Estimated by a model fitted to DFT

{"formula": "3C-SiC", "case": "Si-site In with an adjacent Si vacancy in the -1 charge state", "xc": "estimated r2SCAN", "migration enthalpy [eV]": 4.86}
{"formula": "wurtzite AlN", "sg": "P63mc", "case": "vacancy of N next to interstitial Co", "xc": "estimated HSE06", "remark": "shallow levels aren't counted", "+3/+2 thermodynamic level (from VBM) [eV]": 0.97}
{"formula": "HfZrO4", "sg": "Pc", "case": "Mg on the Hf sublattice as a nearest neighbour of a vacancy left by a missing Zr atom, an ordered alloy", "xc": "ML-HSE06", "energy lowering upon pairing, Mg_Hf(-1) + v_Zr(0) → Mg_Hf–v_Zr(-1) [eV]": 1.2}
{"formula": "bixbyite In2O3", "case": "As replacing an In atom next to Zr on the In site", "xc": "ML-estimated HSE06", "fixed-charge binding energy for As_In(+2) + Zr_In(+1) → As_In–Zr_In(+3) [eV]": -0.44}
{"formula": "wurtzite GaN", "sg": "P63mc", "case": "Cl atom at an interstitial site beside a V_Ga vacancy", "xc": "ML-estimated HSE06", "remark": "shallow levels aren't counted", "ε(+1/0) above the valence band maximum [eV]": 0.93}
{"formula": "α-quartz SiO2", "case": "nearest-neighbour pair of the Mg_Si substitutional defect and the Na interstitial", "xc": "ML-HSE06", "binding energy in the neutral charge state [eV]": 6.93}
{"formula": "baddeleyite-type HfO2", "case": "single Mg atom replacing Hf as a nearest neighbour of Fe on the Hf sublattice", "xc": "ML-predicted HSE06", "remark": "shallow levels aren't counted", "ε(-3/-4) measured down from the conduction band edge [eV]": 1.79}
{"formula": "β-Si3N4", "sg": "P63/m", "case": "N vacancy adjacent to Ca at a site normally held by Si", "xc": "surrogate HSE06", "remark": "shallow levels aren't counted", "thermodynamic charge transition level (-1/-2) from the valence band [eV]": 4.26}
{"formula": "zinc-blende SiGe", "case": "Co at an interstitial site next to the Ge vacancy, an ordered alloy", "xc": "ML-HSE06", "complex binding energy for total charge +1 [eV]": 1.07}
{"formula": "monoclinic ZrO2", "sg": "P21/c", "case": "complex of one Ag atom in place of a host Zr atom and the P-on-O substitution at nearest-neighbour separation", "xc": "ML-predicted HSE06", "remark": "shallow levels aren't counted", "ε(-2/-4) above the valence band maximum [eV]": 3.36}
{"formula": "hexagonal La2O3", "sg": "P-3m1", "case": "N replacing an O atom next to interstitial F", "xc": "surrogate HSE06", "remark": "shallow levels aren't counted", "CBM-referenced depth of ε(0/-1) [eV]": 2.8}
{"formula": "Ga2O3", "sg": "C2/m", "case": "Lu on interstitial sites [+3], β-phase", "xc": "surrogate r2SCAN", "activation energy for migration [eV]": 1.35}
{"formula": "rutile SnO2", "case": "single Cr interstitial and substitutional C on the Sn site side by side", "xc": "estimated HSE06", "remark": "shallow levels aren't counted", "position of the +3/+2 level above the VBM [eV]": 1.43}
{"formula": "α-Al2O3", "sg": "R-3c", "case": "nearest-neighbor pair of a sulfur atom occupying an oxygen site and indium on the aluminum site", "xc": "ML-estimated HSE06", "remark": "shallow levels aren't counted", "thermodynamic charge transition level (+2/+1) from the valence band [eV]": 1.67}
{"formula": "HfSiO4", "sg": "I41/amd", "case": "O monovacancy in the first coordination shell of Zr at a site normally held by Hf", "xc": "surrogate HSE06", "binding energy of the +2 complex [eV]": 0.09}
{"formula": "diamond-cubic Ge", "sg": "Fd-3m", "case": "Au on Ge's site next to C on Ge's site", "xc": "ML-HSE06", "remark": "shallow levels aren't counted", "energy of the -1/-2 transition above the valence band top [eV]": 0.67}
{"formula": "crystalline InGaZnO4, with Ga and Zn ordered in rows", "case": "Y on Ga's site next to a vacancy of Ga", "xc": "ML-estimated HSE06", "binding energy when E_F lies at the valence band's top [eV]": 1.43}
{"formula": "zinc-blende ZnSe", "case": "P_Se bound to a nearest-neighbour Se vacancy [+1]", "xc": "ML-estimated r2SCAN", "activation energy for migration [eV]": 1.7}
{"formula": "cubic diamond (C)", "case": "As on the C sublattice directly beside an interstitial Mn atom", "xc": "ML-estimated HSE06", "remark": "shallow levels aren't counted", "location of ε(+2/+1) above the valence band edge [eV]": 2.5}
{"formula": "rutile GeO2", "case": "C on O's site next to Cd on Ge's site", "xc": "ML-predicted HSE06", "energy released by the reaction C_O(0) + Cd_Ge(-2) → C_O–Cd_Ge(-2) [eV]": 0.14}
{"formula": "diamond cubic Si", "sg": "Fd-3m", "case": "Ti_Si-F_i complex", "xc": "ML-estimated HSE06", "binding energy (positive if they attract) (Ti_Si(0) + F_i(+1) → Ti_Si–F_i(+1)) [eV]": 0.64}
{"formula": "CuAu-I ordered InGaAs2", "sg": "P-4m2", "case": "Al in place of one Ga atom paired with an Y_Ga substitution, an ordered alloy", "xc": "ML-HSE06", "binding energy of the pair in charge state 0 [eV]": -0.01}
{"formula": "rock-salt MgO", "case": "interstitial H next to interstitial K", "xc": "ML-predicted HSE06", "remark": "shallow levels aren't counted", "+2/0 ionization level above the VBM [eV]": 4.36}
{"formula": "zinc-blende CdTe", "case": "Zn occupying one Cd site paired with the C-on-Cd substitution at nearest-neighbour distance", "xc": "ML-predicted HSE06", "complex binding energy with E_F at mid-gap [eV]": 0.11}